Neural-network predictions for possibly hypothetical materials (not simulated directly):

Compound & Symmetry & Functional & Remark & Result \\
\hline
amorphous Ge37In27Ga23Fe13 oxide & - & ML-r2SCAN+rVV10 & a learned potential made the glass & density ρ 5.34 g/cc \\
trigonal Sc₂CrTe₆ & P3̄1m, #162 & ML-r2SCAN+rVV10 & - & ωp 2.55 eV \\
orthorhombic Y₆Mg₅Ta₆NbAl₂ & Cmmm, #65 & ML-DFT (r2SCAN) & - & ωp 2.52 eV \\
Rb2KUBr6 & C2/m & ML-hybrid DFT (HSE06) & - & predicted band gap 2.77 eV \\